formula & space group & case & functional & ionisation energy [eV] \\
\hline
K$_{2}$MgO$_{6}$Pd$_{2}$(310) & #12 & - & ML-r2SCAN meta-GGA & 4.22 \\
MnO$_{5}$Zr$_{2}$(111) & #63 & - & ML-r2SCAN+U+rVV10 & 5.32 \\
Mg2Sn2As3P & C2 & (30-1) surface & ML-r2SCAN+rVV10 & 5.35 \\
BaHg$_{2}$S$_{3}$(010) & #44 & - & ML-r2SCAN meta-GGA & 5.91 \\
Ac$_{2}$O$_{12}$W$_{3}$(110) & #15 & - & ML-r2SCAN meta-GGA & 7.51 \\
LiCaLa3GeS4 & Cm & (010) surface & ML-r2SCAN meta-GGA & 3.62 \\
LaMgMnNbO$_{6}$(10-1) & #4 & - & ML-r2SCAN+U & 4.92 \\
InLiMgTe$_{3}$(001) & #8 & - & ML-r2SCAN meta-GGA & 5.56 \\
Br$_{5}$CoSn(011) & #71 & - & ML-r2SCAN meta-GGA & 6.45 \\
Mo$_{2}$O$_{12}$TeZn$_{3}$(010) & #13 & - & ML-r2SCAN meta-GGA & 7.67 \\
Ag$_{2}$MgS$_{4}$Sn(102) & #121 & - & ML-r2SCAN+rVV10 & 5.90 \\
Ba$_{3}$MgSe$_{4}$(111) & #123 & - & ML-r2SCAN meta-GGA & 4.39 \\
Ca$_{4}$HfO$_{20}$Ti$_{3}$Zr$_{4}$(11-1) & #2 & - & ML-r2SCAN meta-GGA & 6.45 \\
BeSe & R3m & (11-20) surface & ML-r2SCAN meta-GGA & 6.28 \\
P$_{2}$Ra$_{2}$S$_{6}$(110) & #14 & - & ML-r2SCAN meta-GGA & 5.68 \\
BiGeIS$_{2}$(311) & #12 & - & ML-r2SCAN+D4 & 5.46 \\
Mn$_{3}$O$_{4}$Sr(11-21) & #145 & - & ML-r2SCAN meta-GGA & 3.50 \\
Na6CaI8 & Fm-3m & (111) surface & ML-r2SCAN+rVV10 & 6.05 \\
Ga2SbAsSe2 & P3m1 & (01-14) surface & ML-r2SCAN+D4 & 5.17 \\
As$_{4}$BeCaSi$_{2}$(100) & #82 & - & ML-r2SCAN+rVV10 & 4.78 \\
Cl$_{2}$F$_{2}$RbTl(221) & #63 & - & ML-r2SCAN meta-GGA & 7.60 \\
AsGaO$_{4}$(01-12) & #152 & - & ML-r2SCAN+rVV10 & 8.47 \\
AgScTe$_{2}$(10-17) & #166 & - & ML-r2SCAN+rVV10 & 5.15 \\
AgBi$_{2}$InSe$_{5}$(221) & #36 & - & ML-r2SCAN meta-GGA & 5.38 \\
GeO$_{6}$Si$_{2}$(001) & #5 & - & ML-r2SCAN meta-GGA & 8.43 \\
CaMgMo$_{3}$O$_{8}$(10-10) & #186 & - & ML-r2SCAN meta-GGA & 4.72 \\
CaCu$_{2}$S$_{2}$(010) & #62 & - & ML-r2SCAN meta-GGA & 4.10 \\
HfMn$_{2}$O$_{18}$Ra$_{2}$Sr$_{4}$Ta$_{3}$(010) & #7 & - & ML-r2SCAN meta-GGA & 3.95 \\
Cs$_{2}$N$_{2}$O$_{4}$(111) & #55 & - & ML-r2SCAN meta-GGA & 4.66 \\
Ga$_{2}$GeSSe$_{3}$Si(010) & #2 & - & ML-r2SCAN+rVV10 & 5.51 \\
Na$_{2}$Se$_{4}$SiZn(103) & #121 & - & ML-r2SCAN+rVV10 & 4.79 \\
P$_{4}$Sc$_{2}$Sr$_{3}$(001) & #62 & - & ML-r2SCAN meta-GGA & 3.55 \\